In place of calculations or measurements, all entries below give a machine-learned model's estimate of what the named method would yield. Some random noise has been added.

For Tl(0001) bonded to O-ended delafossite-type PtCoO2(0001) with a sheet density of 5.6e14 N atoms per cm² in between (remark: not checked against measurements), ML-predicted r2SCAN gives the work of adhesion (energy per area to part the interface into relaxed surfaces, leaving the impurity where the energy is lower) as 0.12 J/m2.
According to ML-predicted HSE06, the pair binding energy (energy of the isolated neutral defects minus that of the neutral pair) for a single B interstitial immediately neighbouring an extra Co atom between lattice sites in 3C-SiC equals 1.74 eV.
The ML-predicted r2SCAN prediction for the interfacial segregation energy of CuGa2 on Si(111) with Zn on the Si sublattice at the interface (remark: an idealized interface) is about -0.75 eV.
The bulk-to-interface segregation energy for a substitutional Sn atom at the SiGe(110) face beneath a layer of Gd (remark: an idealized interface), according to ML-predicted r2SCAN, is -0.63 eV.
Here the relaxed film-substrate work of separation for the Ni(001)-on-LiGaO2(010) (β-NaFeO2 structure) interface carrying H at 11.2 atoms per nm² (remark: this method failed a lab check: a work of adhesion's change between two substrates) is given by ML-predicted r2SCAN+rVV10 as 1.4 J/m2.
The binding energy for an interstitial Ni atom directly beside Pd on the B sublattice in BAs (remark: all defects neutral), according to ML-predicted HSE06, is 1.2 eV.
If you need the interface segregation energy for the PdGa5/Si(110) heterointerface hosting Zn at an interstitial site (remark: an idealized interface), ML-predicted r2SCAN gives about -1.9 eV.
Q: What is the ML-predicted HSE06 pairwise binding energy for the 1NN complex of C at a site normally held by Mo with substitutional La on the Te site in monolayer MoTe2 (remark: all defects neutral)? A: 2.5 eV.
Q: What is the ML-predicted HSE06 pair binding energy (energy of the isolated neutral defects minus that of the neutral pair) for substitutional vanadium on the In site adjacent to a single Se atom replacing O in bixbyite In2O3? A: about 0.2 eV.
The neutral complex binding energy that ML-predicted HSE06 assigns to zinc-blende ZnTe with the Te vacancy sitting right next to the Cu-on-Zn substitution is about 1.9 eV.
For Pb(001)/molybdenum disilicide-type WSi2(110) with F at 0.92 monolayer coverage between film and substrate (remark: not checked against measurements), the work of adhesion (energy per area to part the interface into relaxed surfaces, leaving the impurity where the energy is lower) expected from ML-predicted r2SCAN is 0.82 J/m².
